Task: estimate the ML-HSE06 result for amorphous Al0.57Mg0.3Si0.13O1.415 (remark: a learned potential made the glass).
Answer: estimated band gap including tail states 5.1 eV

Q: What does ML-HSE06 give for amorphous Si0.42La0.37Y0.21O1.71 (remark: a learned potential made the glass)?
A: The estimated band gap including tail states is 5.6 eV.

Q: What does ML-HSE06 give for amorphous Mg0.52Si0.34Al0.14O1.41 (remark: a learned potential made the glass)?
A: The estimated band gap including tail states is 5.2 eV.

Q: What does ML-HSE06 give for amorphous Al0.46Te0.44Y0.1OxNy (N/(N+O) = 0.12) (remark: a learned potential made the glass)?
A: The estimated band gap including tail states is 3.5 eV.

Task: estimate the ML-HSE06 result for amorphous Ga0.72La0.28O1.5 (remark: a learned potential made the glass).
Answer: estimated band gap including tail states 4.5 eV

Task: estimate the ML-r²SCAN+D3 result for amorphous Sb25Ga11Se53S11 (remark: a learned potential made the glass).
Answer: estimated E_g excluding tail states 1.4 eV

Task: estimate the ML-r²SCAN+D3 result for amorphous S40Sb48Si12 (remark: a learned potential made the glass).
Answer: estimated E_g excluding tail states 1.4 eV

Q: What does ML-r²SCAN+D3 give for amorphous As24Ga17Se59 (remark: a learned potential made the glass)?
A: The estimated E_g excluding tail states is 1.6 eV.

Task: estimate the ML-r2SCAN result for amorphous Si0.47Mg0.46Ta0.07O1.575 (remark: a learned potential made the glass).
Answer: estimated band gap including tail states 4.2 eV

Q: What does ML-r²SCAN+D3 give for amorphous Ga17Ge34S19Se22Si8 (remark: a learned potential made the glass)?
A: The estimated E_g excluding tail states is 1.5 eV.

Q: What does ML-HSE06 give for amorphous As26Ga8Te66 (remark: a learned potential made the glass)?
A: The estimated E_g excluding tail states is 1.3 eV.

Task: estimate the ML-HSE06 result for amorphous Si0.77Mg0.14Y0.09OxNy (N/(N+O) = 0.08) (remark: a learned potential made the glass).
Answer: estimated band gap including tail states 5.1 eV

Q: What does ML-HSE06 give for amorphous Si0.6Ta0.34Ti0.06O2.17 (remark: a learned potential made the glass)?
A: The estimated band gap including tail states is 5.0 eV.

Task: estimate the ML-r2SCAN result for amorphous Si0.71Ta0.2Ti0.09O2.1 (remark: a learned potential made the glass).
Answer: estimated band gap including tail states 3.8 eV

Task: estimate the ML-HSE06 result for amorphous Si0.57Al0.35Ta0.08O1.865 (remark: a learned potential made the glass).
Answer: estimated band gap including tail states 5.4 eV

Task: estimate the ML-r2SCAN result for amorphous Sc0.55Si0.45OxNy (N/(N+O) = 0.11) (remark: a learned potential made the glass).
Answer: estimated band gap including tail states 3.6 eV

Q: What does ML-HSE06 give for amorphous Ga28Se72 (remark: a learned potential made the glass)?
A: The estimated E_g excluding tail states is 2.0 eV.

Task: estimate the ML-r2SCAN result for amorphous Se56Al27Y17 oxynitride with 26% N (remark: a learned potential made the glass).
Answer: estimated band gap including tail states 2.6 eV

Task: estimate the ML-HSE06 result for amorphous Ag52As3Se36S9 (remark: a learned potential made the glass).
Answer: estimated E_g excluding tail states 2.1 eV

Task: estimate the ML-r²SCAN+D3 result for amorphous Ga29Si8Te28Se35 (remark: a learned potential made the glass).
Answer: estimated E_g excluding tail states 1.6 eV

Task: estimate the ML-r²SCAN+D3 result for amorphous As35Ga9Sb11Se45 (remark: a learned potential made the glass).
Answer: estimated E_g excluding tail states 1.5 eV

Task: estimate the ML-r2SCAN result for amorphous Si0.68Al0.19La0.13OxNy (N/(N+O) = 0.2) (remark: a learned potential made the glass).
Answer: estimated band gap including tail states 3.5 eV

Task: estimate the ML-HSE06 result for amorphous Al0.46Si0.36Y0.18O1.68 (remark: a learned potential made the glass).
Answer: estimated band gap including tail states 5.6 eV

Q: What does ML-r2SCAN give for amorphous Si47Ta26Y20Al7 oxynitride with 31% N (remark: a learned potential made the glass)?
A: The estimated band gap including tail states is 2.9 eV.

Q: What does ML-r2SCAN give for amorphous Se93La7 oxynitride with 23% N (remark: a learned potential made the glass)?
A: The estimated band gap including tail states is 2.4 eV.

Task: estimate the ML-HSE06 result for amorphous 90.6SiO$_{2}$-4.2Al$_{2}$O$_{3}$-5.2TiO$_{2}$ (mol%) (remark: a learned potential made the glass).
Answer: estimated band gap including tail states 5.1 eV

Task: estimate the ML-HSE06 result for amorphous La45As34Al21 oxide (remark: a learned potential made the glass).
Answer: estimated band gap including tail states 5.1 eV

Task: estimate the ML-HSE06 result for amorphous Al0.72Si0.25Ti0.03OxNy (N/(N+O) = 0.32) (remark: a learned potential made the glass).
Answer: estimated band gap including tail states 3.7 eV

Q: What does ML-r²SCAN+D3 give for amorphous Ge13Sb16Se30Te41 (remark: a learned potential made the glass)?
A: The estimated E_g excluding tail states is 1.2 eV.

Task: estimate the ML-r²SCAN+D3 result for amorphous As20Ge45Se35 (remark: a learned potential made the glass).
Answer: estimated E_g excluding tail states 1.3 eV

Q: What does ML-HSE06 give for amorphous As28Si16Sb33Se23 (remark: a learned potential made the glass)?
A: The estimated E_g excluding tail states is 1.6 eV.

Q: What does ML-r²SCAN+D3 give for amorphous Ge14S86 (remark: a learned potential made the glass)?
A: The estimated E_g excluding tail states is 2.5 eV.